compound & space group & system & method & result \\
\hline
In$_{6}$Tl$_{3}$Np$_{2}$Ca$_{3}$O$_{19}$ & Pnma, no. 62 & at 300 K & ML-DFT-r2SCAN & isotopically pure lattice thermal conductivity 1.46 W/(m K) \\
SrCa(CO$_3$)$_2$ & Pmc2$_1$, No. 26 & at 300 K & ML-DFT-r2SCAN & isotopically pure lattice thermal conductivity 1.46 W/(m K) \\
ZrSeO & P2$_{1}$/m, no. 11 & at 300 K & ML-r2SCAN+rVV10 & isotopically pure lattice thermal conductivity 9.4 W/(m K) \\
Ni$_{7}$Cu$_{2}$Ba$_{9}$SeO$_{21}$ & C2/c, no. 15 & at 300 K & ML-r2SCAN+U & isotopically pure lattice thermal conductivity 1.85 W/(m K) \\
AgHfO$_{5}$V & C2/m, no. 12 & at 300 K & ML-DFT-r2SCAN & isotopically pure lattice thermal conductivity 1.30 W/(m K) \\
HfPd$_{2}$O$_{6}$ & Pnnm, no. 58 & temperature: 300 & ML-DFT-r2SCAN & mean lattice thermal conductivity with one isotope of each element at 300 K by the Boltzmann equation in r2SCAN 21.2 W/(m K) \\
Ge$_{3}$PbO$_{8}$ & P2, no. 3 & - & ML-DFT-r2SCAN & mean lattice thermal conductivity with one isotope of each element at 300 K by the Boltzmann equation in r2SCAN 8.8 W/(m K) \\
MgBeSe2 & Cm & at 300 K & ML-DFT-r2SCAN & isotopically pure lattice thermal conductivity 19.6 W/(m K) \\
aluminum tetraoxycarbide & Cmc2$_{1}$, no. 36 & - & ML-DFT-r2SCAN & mean lattice thermal conductivity with one isotope of each element at 300 K by the Boltzmann equation in r2SCAN 48 W/(m K) \\
NbAgCs$_{2}$Se$_{4}$ & Fddd, no. 70 & at 300 K & ML-r2SCAN+rVV10 & isotopically pure lattice thermal conductivity 0.43 W/(m K) \\
strontium sulfate & P3$_{1}$21, no. 152 & - & ML-r2SCAN+rVV10 & mean lattice thermal conductivity with one isotope of each element at 300 K by the Boltzmann equation in r2SCAN 1.48 W/(m K) \\
BaWO4 & P21/c & at 300 K & ML-DFT-r2SCAN & isotopically pure lattice thermal conductivity 1.21 W/(m K) \\